crystal & symmetry & method & shear modulus [GPa] \\
\hline
Mg4HfSiC2N8 & No. 10 & ML-PBEsol & 46 \\
CsRbMgHg2I8 & P21/m & ML-r2SCAN+rVV10 & 5 \\
Be4Zn3Ga3Co6Si2Ru6 & No. 71 & ML-r2SCAN & 108 \\
Sr3BaFr12O12 & No. 109 & ML-r2SCAN & 11 \\